Learned estimates of DFT results for real and hypothetical materials (not calculations):

Q: What does ML-DFT (r2SCAN) give for Na₆P₂Se₆SO in R3c?
A: The sub-bandgap reflectance is 0.109.

Task: estimate the ML-hybrid DFT (HSE06) result for MnBr₂·2H₂O in C2/m.
Answer: sub-bandgap reflectance 0.0667

Q: What does ML-hybrid DFT (HSE06) give for LiCaZr₂F₁₁ in I4/m?
A: The sub-bandgap reflectance is 0.0406.

Task: estimate the ML-DFT (r2SCAN) result for Ba₂SmSbO₆ in P2₁/c.
Answer: sub-bandgap reflectance 0.112

Task: estimate the ML-r2SCAN+U and HSE06 result for CrHfNbO6 in P42nm.
Answer: sub-bandgap reflectance 0.145

Task: estimate the ML-hybrid DFT (HSE06) result for LaCoO3 in P-1.
Answer: sub-bandgap reflectance 0.163

Q: What does ML-DFT (r2SCAN) give for MgPtTeO₆ in P-31c?
A: The sub-bandgap reflectance is 0.132.

Q: What does ML-hybrid DFT (HSE06) give for HgBe₂SeS₂ in Cmc2₁?
A: The sub-bandgap reflectance is 0.178.

Task: estimate the ML-hybrid DFT (HSE06) result for Ca₃TiMo₂O₉ in C2.
Answer: sub-bandgap reflectance 0.199

Q: What does ML-DFT (r2SCAN) give for Y₂Se₃O₁₂ in Pbcn?
A: The sub-bandgap reflectance is 0.0497.

Task: estimate the ML-r2SCAN and r2SCAN+rVV10 result for ordered MgTe₀.₅Se₀.₅ in R3m.
Answer: sub-bandgap reflectance 0.135

Q: What does ML-hybrid DFT (HSE06) give for CaLaAgHgO₄ in P2/c?
A: The sub-bandgap reflectance is 0.110.

Task: estimate the ML-hybrid DFT (HSE06) result for BiGaTeO₆ in P-31c.
Answer: sub-bandgap reflectance 0.126

Task: estimate the ML-r2SCAN+U and HSE06 result for LiInSe4O10 in Pnc2.
Answer: sub-bandgap reflectance 0.089

Q: What does ML-r2SCAN and r2SCAN+rVV10 give for ordered Ca₀.₂Sr₀.₈Te in I4/mmm?
A: The sub-bandgap reflectance is 0.161.

Q: What does ML-r2SCAN+U and HSE06 give for AgNiVO₄ in P2₁2₁2₁?
A: The sub-bandgap reflectance is 0.140.

Task: estimate the ML-DFT (r2SCAN) result for VSn₇H₇SCl₈ in Pc.
Answer: sub-bandgap reflectance 0.154

Task: estimate the ML-hybrid DFT (HSE06) result for Rb₄LiSc₂CuP₄ in I222.
Answer: sub-bandgap reflectance 0.165

Q: What does ML-hybrid DFT (HSE06) give for ordered Cd₀.₅Zn₁.₅As₂O₇ in P2₁?
A: The sub-bandgap reflectance is 0.080.

Task: estimate the ML-hybrid DFT (HSE06) result for CsMg₄Cl₉ in P6₃/mmc.
Answer: sub-bandgap reflectance 0.0553

Task: estimate the ML-hybrid DFT (HSE06) result for LiLaSnO₄ in P4/nmm.
Answer: sub-bandgap reflectance 0.099

Q: What does ML-r2SCAN+U and HSE06 give for Mn2OBr2 in I4/mmm?
A: The sub-bandgap reflectance is 0.108.

Task: estimate the ML-hybrid DFT (HSE06) result for CsHoSiS₄ in P2₁2₁2₁.
Answer: sub-bandgap reflectance 0.118

Task: estimate the ML-DFT (r2SCAN) result for Li₃Be₂Au₃F₁₆ in P1.
Answer: sub-bandgap reflectance 0.0462